Output of a DFT surrogate for known or invented materials (not first-principles results)

We ran ML-r2SCAN on amorphous SiO2/HfO2 with an oxide layer of 75% Tb and 25% Mg (remark: a learned potential made the glass; this method failed a lab check; the HfO2 is largely crystalline) and found that its threshold voltage shift ΔV_th is -0.408 V.
We ran ML-r2SCAN on amorphous SiO2/HfO2 with an oxide layer of 75% Th and 25% Nd (remark: a learned potential made the glass; this method failed a lab check; the HfO2 is largely crystalline) and found that its threshold voltage shift ΔV_th is -0.428 V.
When amorphous SiO2/HfO2 with an oxide layer of 50% Na and 50% Nb is calculated with ML-r2SCAN (remark: a learned potential made the glass; this method failed a lab check; the HfO2 is largely crystalline), the threshold voltage shift ΔV_th is -1.029 V.
We ran ML-r2SCAN on the a-SiO2/a-HfO2 interface with Sn–Te oxide interlayer (cation ratio 50:50) (remark: a learned potential made the glass; this method failed a lab check; the HfO2 is largely crystalline) and found that its threshold voltage shift ΔV_th is -0.415 V.
When amorphous SiO2/HfO2 with an oxide layer of 75% Ta and 25% Sn is calculated with ML-r2SCAN (remark: a learned potential made the glass; this method failed a lab check; the HfO2 is largely crystalline), the threshold voltage shift ΔV_th is -0.218 V.
When amorphous SiO2/HfO2 with an oxide layer of 50% Mg and 50% Gd, at 10.9×10¹⁴ cations/cm² is calculated with ML-r2SCAN (remark: a learned potential made the glass; this method failed a lab check; the HfO2 is largely crystalline), the threshold voltage shift ΔV_th is -0.399 V.
When the a-SiO2/a-HfO2 heterostructure with a ternary oxide interlayer of 50 cation% Ag and 50 cation% Dy at a cation sheet density of 3.6×10¹⁴ cm⁻² is calculated with ML-r2SCAN (remark: a learned potential made the glass; this method failed a lab check; the HfO2 is largely crystalline), the threshold voltage shift ΔV_th is -0.835 V.
We ran ML-r2SCAN on amorphous SiO2/HfO2 with an oxide layer of Hg, at 10.9×10¹⁴ cations/cm² (remark: a learned potential made the glass; this method failed a lab check; the HfO2 is largely crystalline) and found that its threshold voltage shift ΔV_th is -0.661 V.
We ran ML-r2SCAN on the a-SiO2/a-HfO2 interface with Sm–Nb oxide interlayer (cation ratio 75:25) (remark: a learned potential made the glass; this method failed a lab check; the HfO2 is largely crystalline) and found that its threshold voltage shift ΔV_th is -0.357 V.
We ran ML-r2SCAN on the a-SiO2/a-HfO2 interface with B–Sn oxide interlayer (cation ratio 75:25) (remark: a learned potential made the glass; this method failed a lab check; the HfO2 is largely crystalline) and found that its threshold voltage shift ΔV_th is -0.125 V.
When the a-SiO2/a-HfO2 interface with Al–Sn oxide interlayer (cation ratio 50:50) is calculated with ML-r2SCAN (remark: a learned potential made the glass; this method failed a lab check; the HfO2 is largely crystalline), the threshold voltage shift ΔV_th is 0.047 V.
We ran ML-r2SCAN on the a-SiO2/a-HfO2 interface with Nb–Ti oxide interlayer (cation ratio 75:25) (remark: a learned potential made the glass; this method failed a lab check; the HfO2 is largely crystalline) and found that its threshold voltage shift ΔV_th is -0.199 V.
When the a-SiO2/a-HfO2 interface with Ti–Dy oxide interlayer (cation ratio 75:25) is calculated with ML-r2SCAN (remark: a learned potential made the glass; this method failed a lab check; the HfO2 is largely crystalline), the threshold voltage shift ΔV_th is -0.125 V.
When the a-SiO2/a-HfO2 interface with Sm–Lu oxide interlayer (cation ratio 75:25) is calculated with ML-r2SCAN (remark: a learned potential made the glass; this method failed a lab check; the HfO2 is largely crystalline), the threshold voltage shift ΔV_th is -0.431 V.
We ran ML-r2SCAN on amorphous SiO2/HfO2 with a dipole layer of Pm oxide (10.9×10¹⁴ cations/cm²) (remark: a learned potential made the glass; this method failed a lab check; the HfO2 is largely crystalline) and found that its threshold voltage shift ΔV_th is -0.546 V.
We ran ML-r2SCAN on the a-SiO2/a-HfO2 interface with Al–Sc oxide interlayer (cation ratio 75:25) (remark: a learned potential made the glass; this method failed a lab check; the HfO2 is largely crystalline) and found that its threshold voltage shift ΔV_th is 0.070 V.
When amorphous SiO2/HfO2 with a dipole layer of Te oxide is calculated with ML-r2SCAN (remark: a learned potential made the glass; this method failed a lab check; the HfO2 is largely crystalline), the threshold voltage shift ΔV_th is -0.913 V.
We ran ML-r2SCAN on the a-SiO2/a-HfO2 interface with Ca–Li oxide interlayer (cation ratio 75:25) (remark: a learned potential made the glass; this method failed a lab check; the HfO2 is largely crystalline) and found that its threshold voltage shift ΔV_th is -0.874 V.
We ran ML-r2SCAN on the a-SiO2/a-HfO2 interface with La–Tc oxide interlayer (cation ratio 50:50) (remark: a learned potential made the glass; this method failed a lab check; the HfO2 is largely crystalline) and found that its threshold voltage shift ΔV_th is -0.470 V.
We ran ML-r2SCAN on the a-SiO2/a-HfO2 interface with Li–Pm oxide interlayer (cation ratio 75:25) (remark: a learned potential made the glass; this method failed a lab check; the HfO2 is largely crystalline) and found that its threshold voltage shift ΔV_th is -0.789 V.
When the a-SiO2/a-HfO2 interface with Sr–Na oxide interlayer (cation ratio 75:25) is calculated with ML-r2SCAN (remark: a learned potential made the glass; this method failed a lab check; the HfO2 is largely crystalline), the threshold voltage shift ΔV_th is -1.323 V.
When amorphous SiO2/HfO2 with an oxide layer of 75% Mo and 25% Al is calculated with ML-r2SCAN (remark: a learned potential made the glass; this method failed a lab check; the HfO2 is largely crystalline), the threshold voltage shift ΔV_th is -0.076 V.
We ran ML-r2SCAN on amorphous SiO2/HfO2 with a dipole layer of Ge oxide (10.9×10¹⁴ cations/cm²) (remark: a learned potential made the glass; this method failed a lab check; the HfO2 is largely crystalline) and found that its threshold voltage shift ΔV_th is -0.060 V.
We ran ML-r2SCAN on the a-SiO2/a-HfO2 heterostructure with a ternary oxide interlayer of 50 cation% Ac and 50 cation% Zr at a cation sheet density of 10.9×10¹⁴ cm⁻² (remark: a learned potential made the glass; this method failed a lab check; the HfO2 is largely crystalline) and found that its threshold voltage shift ΔV_th is -0.408 V.
When the a-SiO2/a-HfO2 interface with Li–Ge oxide interlayer (cation ratio 50:50) is calculated with ML-r2SCAN (remark: a learned potential made the glass; this method failed a lab check; the HfO2 is largely crystalline), the threshold voltage shift ΔV_th is -0.537 V.
When the a-SiO2/a-HfO2 interface with Lu–Mg oxide interlayer (cation ratio 75:25) is calculated with ML-r2SCAN (remark: a learned potential made the glass; this method failed a lab check; the HfO2 is largely crystalline), the threshold voltage shift ΔV_th is -0.264 V.
We ran ML-r2SCAN on the a-SiO2/a-HfO2 interface with B–Sc oxide interlayer (cation ratio 50:50) (remark: a learned potential made the glass; this method failed a lab check; the HfO2 is largely crystalline) and found that its threshold voltage shift ΔV_th is -0.173 V.
When the a-SiO2/a-HfO2 heterostructure with a ternary oxide interlayer of 50 cation% Ge and 50 cation% Zr at a cation sheet density of 3.6×10¹⁴ cm⁻² is calculated with ML-r2SCAN (remark: a learned potential made the glass; this method failed a lab check; the HfO2 is largely crystalline), the threshold voltage shift ΔV_th is -0.083 V.
When the a-SiO2/a-HfO2 interface with Ce–Ga oxide interlayer (cation ratio 75:25) is calculated with ML-r2SCAN (remark: a learned potential made the glass; this method failed a lab check; the HfO2 is largely crystalline), the threshold voltage shift ΔV_th is -0.407 V.
When amorphous SiO2/HfO2 with an oxide layer of 75% Ag and 25% Ta is calculated with ML-r2SCAN (remark: a learned potential made the glass; this method failed a lab check; the HfO2 is largely crystalline), the threshold voltage shift ΔV_th is -0.857 V.
We ran ML-r2SCAN on the a-SiO2/a-HfO2 interface with Ca–Sm oxide interlayer (cation ratio 50:50) (remark: a learned potential made the glass; this method failed a lab check; the HfO2 is largely crystalline) and found that its threshold voltage shift ΔV_th is -0.722 V.
When amorphous SiO2/HfO2 with an oxide layer of 75% Pr and 25% Mg is calculated with ML-r2SCAN (remark: a learned potential made the glass; this method failed a lab check; the HfO2 is largely crystalline), the threshold voltage shift ΔV_th is -0.567 V.